Estimates, from a fitted model

# ML-estimated energy gap [eV]; ML-estimated compression modulus [gigapascals]; ML-estimated Debye temperature θ_D [K]
Cs₂AgBiBr₁.₃₂I₄.₆₈, 1.99 19.3 120
BaNd₂B₄O₁₀, 5.70 101 417
AlCl₂, 5.10 10.1 176
Cs5GaSe4, 2.80 15.6 116
K₈LiMg₃AsCl₁₈, 4.63 20.9 247
Cu₀.₆₈Ag₀.₃Ga₀.₄In₀.₆Te₂, 1.06 43.3 194
Cs₂RbNdCl₆, 6.37 16.6 152
In₁.₈Er₀.₂O₃, 3.69 176 417